Approximate values: calculated results with some random noise added.

Note on Si on Al's site next to Zr on Al's site in α-Al2O3 (R-3c): complex binding energy (isolated defects minus complex) for (Si_Al-Zr_Al)^{••} formed from Si_Al^{•} + Zr_Al^{•} with approximate DFT-HSE06 is -0.13 eV.
In the approximate HSE06 (Ansatz, unrelaxed) description of the Ga-doped a-Zr0.50Si0.50/Si contact (sample 3, dopant on Si site 1 in plane 3, with 4 Si neighbors), the shift in the Schottky barrier for electrons is about 0.6 eV.
Approximate DFT-HSE06 puts the ε(+2/-1) − E_v for a missing zinc atom complexed with aluminum on the zinc site in InGaZnO4 (P2/m, ordered mixed crystal) (remark: the host may rearrange around Al_Zn–v_Zn(+2); a lower state of Al_Zn–v_Zn(+2) may be missing) at 1.2 eV.
The approximate DFT-HSE06 prediction for the conduction band offset E_c(Si0.5Ge0.5) − E_c(Si) of the Si0.5Ge0.5/Si(110) interface (remark: the alloy is an ordered stand-in) is -0.09 eV.
Q: What is the approximate DFT-r2SCAN E_m along [0 0 1] for interstitial oxygen (O_i) diffusion in Ru? A: 1.56 eV.
The complex binding energy (isolated defects minus complex) for neutral pair from neutral constituents for F on O's site next to In on Ga's site in beta-Ga2O3 (C2/m), according to approximate DFT-HSE06, is about 0.03 eV.
With approximate r2SCAN+rVV10 with HSE06 band edges, the Schottky barrier height for electrons for RuAl(110) on BaO-ended BaZrO3(001) (cubic perovskite structure) is about 1.82 eV.
The approximate DFT-r2SCAN result for the free energy change per solute atom on segregation from the bulk to grain boundaries of Ir solute in Au at 700 K is about 0.2 eV.
